Surrogate-model predictions

Compound & Symmetry & System & Theory & Remark & Result \\
\hline
HfZrO4 & Pc & Y on Hf's site next to interstitial O, an ordered alloy & ML-estimated HSE06 & - & binding energy (positive if they attract) (Y_Hf(-1) + O_i(-2) → Y_Hf–O_i(-3)) 0.11 eV \\
cubic Y2O3 & Ia-3 & Ga on O's site next to interstitial N & ML-predicted HSE06 & - & binding energy (positive if they attract) (between neutral defects) 2.85 eV \\
β-trisilicon tetranitride & - & substitutional lutetium on the silicon site next to substitutional sulfur on the nitrogen site (LuSi–SN) & surrogate HSE06 & - & binding energy (positive if they attract) (between neutral defects) 4.72 eV \\
rutile SnO2 & P42/mnm & Zn on Sn's site next to interstitial Li & ML-HSE06 & - & binding energy (positive if they attract) (Zn_Sn(-2) + Li_i(+1) → Zn_Sn–Li_i(-1)) 1.45 eV \\
beta-Ga2O3 & C2/m & Fe on Ga's site next to interstitial Cl & surrogate HSE06 & - & binding energy (positive if they attract) (Fermi level at mid-gap) 0.2 eV \\
wurtzite zinc monoxide & P6$_{3}$mc & substitutional copper on the zinc site next to substitutional yttrium on the zinc site (CuZn–YZn) & ML-estimated HSE06 & - & binding energy (positive if they attract) (Fermi level at the valence band's top) -0.09 eV \\
orthorhombic nickel monosilicide & - & vacancy-mediated oxygen diffusion on the nickel sublattice & estimated r2SCAN & - & migration barrier 1.89 eV \\
2H-moly disulfide & P6$_{3}$/mmc & molybdenum vacancy defect next to interstitial beryllium (Vac$_\text{Mo}$–Be$_\text{i}$) & surrogate HSE06 & - & binding energy (positive if they attract) (v_Mo(-2) + Be_i(0) → v_Mo–Be_i(-2)) 2.98 eV \\
α-quartz silicon(IV) oxide & - & substitutional carbon on the oxygen site next to an oxygen antisite on the silicon site (CO–OSi) & surrogate HSE06 & shallow levels aren't counted & transition level above valence band (+2/+1) 2.07 eV \\
wurtzite beryllium monoxide & - & substitutional carbon on the beryllium site next to interstitial nickel (C$_\text{Be}$–Ni$_\text{i}$) & ML-estimated HSE06 & shallow levels aren't counted & transition level above valence band (-4/-5) 9.37 eV \\
monoclinic hafnium(IV) oxide & P2$_{1}$/c & substitutional lithium on the hafnium site next to an oxygen vacancy defect (LiHf–VO) & ML-HSE06 & - & binding energy (positive if they attract) (Fermi level at the host's own trapped hole's level) 0.64 eV \\
zinc-blende ZnSe & F-43m & vacancy of Se next to interstitial Cu & ML-HSE06 & - & binding energy (positive if they attract) (v_Se(+2) + Cu_i(+1) → v_Se–Cu_i(+3)) -0.47 eV \\